{"formula": "V3Ga6Co4Cu4Ni3", "sg": "I4/mmm", "xc": "ML-DFT-r2SCAN", "abs. cross section per particle volume (small sphere in water, 400–700 nm) [μm²/μm³]": 14}
{"formula": "La2Pd4InAs3", "sg": "#115", "xc": "ML-DFT-r2SCAN", "abs. cross section per particle volume (small sphere in water, 400–700 nm) [μm²/μm³]": 18}
{"formula": "SrLaAu2Zn2", "sg": "#164", "xc": "ML-DFT-r2SCAN", "abs. cross section per particle volume (small sphere in water, 400–700 nm) [μm²/μm³]": 33}
{"formula": "Zr2Y5Si", "sg": "Pbam", "xc": "ML-DFT-r2SCAN", "abs. cross section per particle volume (small sphere in water, 400–700 nm) [μm²/μm³]": 19}
{"formula": "Zr3Np3AgSbOs6", "sg": "#11", "xc": "ML-DFT-r2SCAN", "abs. cross section per particle volume (small sphere in water, 400–700 nm) [μm²/μm³]": 10}
{"formula": "Zn4AgGe5Pt", "sg": "F-43m", "xc": "ML-DFT-r2SCAN", "abs. cross section per particle volume (small sphere in water, 400–700 nm) [μm²/μm³]": 14}
{"formula": "In2Pd3Pt4", "sg": "#64", "xc": "ML-DFT-r2SCAN", "abs. cross section per particle volume (small sphere in water, 400–700 nm) [μm²/μm³]": 17}
{"formula": "La3NiAl2Ga3", "sg": "#189", "xc": "ML-DFT-r2SCAN", "abs. cross section per particle volume (small sphere in water, 400–700 nm) [μm²/μm³]": 13}
{"formula": "Ti4Ir5Pd", "sg": "#123", "xc": "ML-DFT-r2SCAN", "abs. cross section per particle volume (small sphere in water, 400–700 nm) [μm²/μm³]": 7.8}
{"formula": "La2RhPtSi4", "sg": "#47", "xc": "ML-DFT-r2SCAN", "abs. cross section per particle volume (small sphere in water, 400–700 nm) [μm²/μm³]": 16}
{"formula": "ZrPt9Ga2", "sg": "#123", "xc": "ML-DFT-r2SCAN", "abs. cross section per particle volume (small sphere in water, 400–700 nm) [μm²/μm³]": 8.4}
{"formula": "YMgBaGa", "sg": "#47", "xc": "ML-DFT-r2SCAN", "abs. cross section per particle volume (small sphere in water, 400–700 nm) [μm²/μm³]": 21}